Estimated by a model fitted to DFT

At the ML-estimated r2SCAN+rVV10 level, W(110) on Li3PO4(010) (lithiophosphate structure) (remark: this method failed a lab check: a work of adhesion's change between two substrates) shows a W_sep of 0.69 J/m^2.